Machine-learning estimates, not calculations

| Crystal | Case | Functional | Charge-neutral pair binding energy [eV] |
|---|---|---|---|
| sapphire (Al2O3) | complex of one C atom in place of a host Al atom and Li occupying one Al site at nearest-neighbour separation | estimated HSE06 | 5.2 |